Rough figures, taken from calculations and perturbed at random

approximate HSE06 gives the C_Si–P_Si complex in α-quartz silica (P3_221) (remark: the host may rearrange around C_Si–P_Si(-1)) a binding energy for (C_Si–P_Si) (q = -1) from C_Si (q = 0) + P_Si (q = -1) (positive if bound) of 1.32 eV.
approximate HSE06 gives the Li_Mg–Sc_Mg complex in magnesium oxide a binding energy for EF = Ev + Eg/2 (positive if bound) of 0.55 eV.
approximate HSE06 predicts that the Ca_Ga–Be_i complex in gallium nitride has a binding energy for (Ca_Ga–Be_i) (q = +1) from Ca_Ga (q = -1) + Be_i (q = +2) (positive if bound) of 1.87 eV.
approximate HSE06 gives the F_O–S_O complex in m-hafnium oxide (remark: F_O–S_O(+7) is lower with its parts further apart; F_O–S_O(+7) may not be converged; S_O(+8) may not be converged; a level of F_O–S_O may be missing) a binding energy for Fermi level at the host's own trapped hole's level (positive if bound) of -1.45 eV.
approximate HSE06 gives the Be_C–Be_C complex in cubic diamond (carbon) a binding energy for (Be_C–Be_C) (q = 0) from Be_C (q = 0) + Be_C (q = 0) (positive if bound) of 2.68 eV.
approximate HSE06 predicts that the N_B–N_B complex in hexagonal boron nitride has a binding energy for (N_B–N_B) (q = 0) from N_B (q = 0) + N_B (q = 0) (positive if bound) of 0.45 eV.
approximate HSE06 predicts that the B_C–Cl_C complex in 4H-silicon carbide has a binding energy for (B_C–Cl_C) (q = -2) from B_C (q = -1) + Cl_C (q = -1) (positive if bound) of 0.48 eV.
approximate HSE06 gives B on Al's site next to Si on Al's site in wurtzite AlN (P63mc) a binding energy for neutral defects (positive if bound) of 0.81 eV.
approximate HSE06 gives the Al_Zr–Si_Hf complex in HZO (Pc) (an ordered alloy) a binding energy for (Al_Zr–Si_Hf) (q = 0) from Al_Zr (q = -1) + Si_Hf (q = +1) (positive if bound) of 0.38 eV.
approximate HSE06 gives the N_O–H_i complex in theta-alumina (C2/m) a binding energy for (N_O–H_i) (q = +2) from N_O (q = +1) + H_i (q = +1) (positive if bound) of -0.55 eV.
approximate HSE06 gives the N_Se–N_Se complex in 2H-tungsten diselenide (P6_3/mmc) a binding energy for (N_Se–N_Se) (q = 0) from N_Se (q = 0) + N_Se (q = 0) (positive if bound) of -0.01 eV.
approximate HSE06 predicts that N on Te's site next to P on Te's site in ZnTe (F-43m) has a binding energy for (N_Te–P_Te) (q = -2) from N_Te (q = -1) + P_Te (q = -1) (positive if bound) of -0.43 eV.
approximate HSE06 gives In on Si's site next to Sn on Si's site in diamond cubic Si (Fd-3m) a binding energy for EF = Ev + Eg/2 (positive if bound) of -0.48 eV.
approximate HSE06 predicts that the Ta_Zr–V_Zr complex in m-zirconia (remark: the host may rearrange around Ta_Zr–v_Zr(+1); the host may rearrange around v_Zr(0); v_Zr can rearrange into a lower defect) has a binding energy for Fermi level at the host's own trapped hole's level (positive if bound) of 0.19 eV.
approximate HSE06 gives the Ga_Sn–V_Sn complex in α-tin monoxide (P4/nmm) a binding energy for (Ga_Sn–V_Sn) (q = -1) from Ga_Sn (q = +1) + V_Sn (q = -2) (positive if bound) of 1.66 eV.
approximate HSE06 gives the Bi_Ge–H_i complex in germanium a binding energy for n-type limit, EF = Ec (positive if bound) of 0.99 eV.
approximate HSE06 predicts that the Si_As–V_As complex in gallium arsenide (remark: v_As can rearrange into a lower defect) has a binding energy for (Si_As–V_As) (q = 0) from Si_As (q = -1) + V_As (q = +1) (positive if bound) of 0.71 eV.
approximate HSE06 predicts that the Sn_Ga–O_i complex in β-gallium oxide has a binding energy for (Sn_Ga–O_i) (q = -1) from Sn_Ga (q = +1) + O_i (q = -2) (positive if bound) of 1.05 eV.
approximate HSE06 gives the Ca_Y–H_i complex in C-type yttrium oxide a binding energy for (Ca_Y–H_i) (q = +1) from Ca_Y (q = 0) + H_i (q = +1) (positive if bound) of 0.27 eV.